A fitted model's guesses

With ML-r2SCAN, we obtain for the a-SiO2/a-HfO2 interface with P–Sr oxide interlayer (cation ratio 75:25) (remark: a learned potential made the glass; this method failed a lab check; the HfO2 is largely crystalline) a threshold shift of -0.615 V.

Calculations on amorphous SiO2/HfO2 with a mixed-oxide dipole layer (50% Nb, 50% Sc, 10.9×10¹⁴ cations/cm²) with ML-r2SCAN (remark: a learned potential made the glass; this method failed a lab check; the HfO2 is largely crystalline) yield a threshold shift of -0.110 V.

Calculations on the a-SiO2/a-HfO2 interface with Ge–Ga oxide interlayer (cation ratio 75:25) with ML-r2SCAN (remark: a learned potential made the glass; this method failed a lab check; the HfO2 is largely crystalline) yield a threshold shift of -0.006 V.

With ML-r2SCAN, we obtain for amorphous SiO2/HfO2 with an oxide layer of 50% Al and 50% Rb (remark: a learned potential made the glass; this method failed a lab check; the HfO2 is largely crystalline) a threshold shift of -1.023 V.

With ML-r2SCAN, we obtain for amorphous SiO2/HfO2 with an oxide layer of 75% Tb and 25% Te (remark: a learned potential made the glass; this method failed a lab check; the HfO2 is largely crystalline) a threshold shift of -0.435 V.

Calculations on the a-SiO2/a-HfO2 interface with Yb–Al oxide interlayer (cation ratio 75:25) with ML-r2SCAN (remark: a learned potential made the glass; this method failed a lab check; the HfO2 is largely crystalline) yield a threshold shift of -0.186 V.

With ML-r2SCAN, we obtain for the a-SiO2/a-HfO2 interface with Li–Sr oxide interlayer (cation ratio 75:25) (remark: a learned potential made the glass; this method failed a lab check; the HfO2 is largely crystalline) a threshold shift of -0.965 V.

Calculations on the a-SiO2/a-HfO2 interface with Mg–Zr oxide interlayer (cation ratio 75:25) with ML-r2SCAN (remark: a learned potential made the glass; this method failed a lab check; the HfO2 is largely crystalline) yield a threshold shift of -0.279 V.